ML-DFT (r2SCAN) predicts that a (110) slab of tetragonal BeZnTe2 (I-42d, #122) has a VBM depth below vacuum of 5.52 eV.

ML-DFT (r2SCAN) predicts that a (301) slab of orthorhombic BiNi2O2(PO4) (Pnma, #62) has a VBM depth below vacuum of 5.58 eV.

ML-DFT (r2SCAN) gives a (101) slab of tetragonal ordered Li2Mg0.5Zn0.5O2 (I-42m, #121) a VBM depth below vacuum of 4.63 eV.

ML-r2SCAN+rVV10 predicts that a (11-23) slab of rhombohedral LiTaSe2 (R3m, #160) has a VBM depth below vacuum of 3.95 eV.